melt-quenched amorphous La0.6Ta0.33Al0.07O1.83 by ML-r²SCAN+rVV10 (remark: a learned potential made the glass) => density 6.83 g/cm³
melt-quenched amorphous Ga46Ge8Se19Te27 by ML-r²SCAN+rVV10 (remark: a learned potential made the glass) => density 5.22 g/cm³
melt-quenched amorphous HfYAlMgOxNy (Hf:Y:Al:Mg = 40:24:20:16, O:N = 51:49) by ML-r²SCAN+rVV10 (remark: a learned potential made the glass) => density 6.66 g/cm³
amorphous Si71K20P9 oxide by ML-r²SCAN+rVV10 (remark: a learned potential made the glass) => density 2.25 g/cm³
melt-quenched amorphous Co58P30Si12 by ML-DFT (r2SCAN) (remark: a learned potential made the glass) => density 6.91 g/cm³
amorphous Sr85Ta15 oxide by ML-r²SCAN+rVV10 (remark: a learned potential made the glass) => density 5.09 g/cm³
a-B10Co32Cu9Fe49 by ML-DFT (r2SCAN) (remark: a learned potential made the glass) => density 7.99 g/cm³
melt-quenched amorphous Bi0.82Ti0.18O1.59 by ML-r²SCAN+rVV10 (remark: a learned potential made the glass) => density 7.90 g/cm³
melt-quenched amorphous Si56Te28Zn16 by ML-r²SCAN+rVV10 (remark: a learned potential made the glass) => density 4.08 g/cm³
melt-quenched amorphous Pb0.48Bi0.28Nb0.19W0.05O1.525 by ML-r²SCAN+rVV10 (remark: a learned potential made the glass) => density 7.59 g/cm³
melt-quenched amorphous Sr0.47Si0.31Al0.22O1.42 by ML-r²SCAN+rVV10 (remark: a learned potential made the glass) => density 3.62 g/cm³
amorphous Sn5Te82S13 by ML-r²SCAN+rVV10 (remark: a learned potential made the glass) => density 5.49 g/cm³
melt-quenched amorphous SiLaOxNy (Si:La = 76:24, O:N = 33:67) by ML-r²SCAN+rVV10 (remark: a learned potential made the glass) => density 4.00 g/cm³
melt-quenched amorphous Hf0.64Zr0.22Si0.14O2 by ML-r²SCAN+rVV10 (remark: a learned potential made the glass) => density 7.61 g/cm³
a-Al7B21Co9Fe63 by ML-DFT (r2SCAN) (remark: a learned potential made the glass) => density 7.05 g/cm³
melt-quenched amorphous Sn0.41Nb0.34Te0.25O2.17 by ML-r²SCAN+rVV10 (remark: a learned potential made the glass) => density 5.46 g/cm³
melt-quenched amorphous In0.91Hf0.09O1.545 by ML-r²SCAN+rVV10 (remark: a learned potential made the glass) => density 7.16 g/cm³
melt-quenched amorphous Al8As10Ge13Se69 by ML-r²SCAN+rVV10 (remark: a learned potential made the glass) => density 4.15 g/cm³
amorphous Co75In25 oxide by ML-r²SCAN+rVV10 (remark: a learned potential made the glass) => density 6.12 g/cm³
melt-quenched amorphous Ba0.57In0.36Zn0.07O1.18 by ML-r²SCAN+rVV10 (remark: a learned potential made the glass) => density 5.86 g/cm³
melt-quenched amorphous AlSrHfOxNy (Al:Sr:Hf = 64:20:16, O:N = 52:48) by ML-r²SCAN+rVV10 (remark: a learned potential made the glass) => density 4.65 g/cm³
amorphous Si37Al36B27 oxynitride with 39% N by ML-r²SCAN+rVV10 (remark: a learned potential made the glass) => density 2.67 g/cm³
melt-quenched amorphous Bi0.86W0.14O1.71 by ML-r²SCAN+rVV10 (remark: a learned potential made the glass) => density 8.21 g/cm³
a-Co55La25Ni20 by ML-DFT (r2SCAN) (remark: a learned potential made the glass) => density 7.72 g/cm³